TlTeF in P3m1, no. 156 by ML-r²SCAN+rVV10 => estimated volume deformation potential of the minimum direct band gap 2.13 eV
As6H6S6 in P1, no. 1 by ML-r²SCAN+rVV10 => estimated volume deformation potential of the minimum direct band gap 1.94 eV
Cu6TiO8 in I422 by ML-r²SCAN => estimated volume deformation potential of the minimum direct band gap -0.22 eV
POBr3 in Pnma by ML-r²SCAN+rVV10 => estimated volume deformation potential of the minimum direct band gap 0.23 eV
Ca4OF6 in P42/nmc, no. 137 by ML-r²SCAN => estimated volume deformation potential of the minimum direct band gap -5.13 eV
Ca2SeMoO6 in P-1 by ML-r²SCAN+U => estimated volume deformation potential of the minimum direct band gap 0.93 eV
ZrTiMn2V2O12 in P-1, no. 2 by ML-r²SCAN => estimated volume deformation potential of the minimum direct band gap 2.66 eV
Ba4Sb6O19 in I23, no. 197 by ML-r²SCAN => estimated volume deformation potential of the minimum direct band gap -5.22 eV